Machine-learning estimates, not calculations

Task: estimate the surrogate r2SCAN+rVV10 result for GaSb(110) covered by CoSi₂(110) (remark: this method failed a lab check: work of separation).
Answer: ideal work of separation (W_sep) 1.49 J m-2

Q: What does surrogate r2SCAN+rVV10 give for P-31m Ta2N(11-2-1) on R-3m PdCoO2(0001)?
A: The ideal work of separation (W_sep) is 5.46 J m-2.

Task: estimate the surrogate r2SCAN+rVV10 result for KSmS₂(0001) covered by GaAs(111)A.
Answer: ideal work of separation (W_sep) 0.34 J m-2

Task: estimate the surrogate r2SCAN+rVV10 result for IrO₂(100) covered by HoTl(100).
Answer: ideal work of separation (W_sep) 5.62 J m-2

Task: estimate the surrogate r2SCAN+rVV10 result for Pm-3m Pd3Sn(100) on Pm-3m LuMg(110).
Answer: ideal work of separation (W_sep) 4.09 J m-2

Q: What does surrogate r2SCAN+rVV10 give for AgInO₂(011̄2) covered by MgSb₂O₆(100)?
A: The ideal work of separation (W_sep) is 0.99 J m-2.

Q: What does surrogate r2SCAN+rVV10 give for CaWO₄(101) covered by YSi(001) (remark: this method failed a lab check: work of separation)?
A: The ideal work of separation (W_sep) is 0.9 J m-2.

Q: What does surrogate r2SCAN+rVV10 give for hexagonal GaN(101̄0) covered by RbSmO₂(0001)?
A: The ideal work of separation (W_sep) is 0.49 J m-2.

Task: estimate the surrogate r2SCAN+rVV10 result for R-3m HgIn(10-14) on Pm-3n Nb3Ge(100).
Answer: ideal work of separation (W_sep) 2.51 J m-2

Q: What does surrogate r2SCAN+rVV10 give for P63/mmc Ti(0001) on P63/mcm Y5Si3(0001)?
A: The ideal work of separation (W_sep) is 3.03 J m-2.

Q: What does surrogate r2SCAN+rVV10 give for t-HfO₂(001) covered by K₂MgH₄(001)?
A: The ideal work of separation (W_sep) is 0.4 J m-2.

Q: What does surrogate r2SCAN+rVV10 give for Rh(111) covered by Sr(101̄1)?
A: The ideal work of separation (W_sep) is 2.7 J m-2.

Q: What does surrogate r2SCAN+rVV10 give for In(101) on a VSi₂(0001) substrate (remark: this method has passed no lab check, and failed one on pairs that react)?
A: The separation work is 1.64 J m-2.

Task: estimate the surrogate r2SCAN+rVV10 result for R32 Ni3S2(10-11) on Pmc21 AlInN2(010) [wurtzite (10-10)] (remark: this method failed a lab check: work of separation).
Answer: ideal work of separation (W_sep) 1.42 J m-2

Task: estimate the surrogate r2SCAN+rVV10 result for Pb(001) on a SrMoO₄(112) substrate (remark: this method failed a lab check: a work of adhesion's change between two substrates).
Answer: separation work 0.4 J m-2

Task: estimate the surrogate r2SCAN+rVV10 result for InP(110) covered by hexagonal C(0001) (remark: this method failed a lab check: work of separation).
Answer: ideal work of separation (W_sep) 0.27 J m-2

Q: What does surrogate r2SCAN+rVV10 give for hexagonal GaN(101̄0) covered by tetragonal YSi₂(001) (remark: this method failed a lab check: work of separation)?
A: The ideal work of separation (W_sep) is 1.86 J m-2.

Q: What does surrogate r2SCAN+rVV10 give for HfSiS(001) covered by Mo(100)?
A: The ideal work of separation (W_sep) is 2.37 J m-2.

Q: What does surrogate r2SCAN+rVV10 give for Im-3m Ta(110) on R-3 NiTiO3(0001) (remark: this method failed a lab check: work of separation)?
A: The ideal work of separation (W_sep) is 2.53 J m-2.

Q: What does surrogate r2SCAN+rVV10 give for Ce(111) on a HfSi₂(101) substrate (remark: this method has passed no lab check, and failed one on pairs that react)?
A: The separation work is 2.88 J m-2.

Q: What does surrogate r2SCAN+rVV10 give for P4/mmm CoPt(101) on I4/mmm Th2N2Te(101) (remark: this method failed a lab check: work of separation)?
A: The ideal work of separation (W_sep) is 1.23 J m-2.

Q: What does surrogate r2SCAN+rVV10 give for SeO₂(100) covered by Ta₂Ni(110) (remark: this method failed a lab check: work of separation)?
A: The ideal work of separation (W_sep) is 6.52 J m-2.

Task: estimate the surrogate r2SCAN+rVV10 result for CsF(100) covered by Y₂C(0001) (remark: this method failed a lab check: work of separation).
Answer: ideal work of separation (W_sep) 0.53 J m-2

Task: estimate the surrogate r2SCAN+rVV10 result for NaErS₂(0001) covered by Co₂FeSi(111) (remark: this method failed a lab check: work of separation).
Answer: ideal work of separation (W_sep) 0.94 J m-2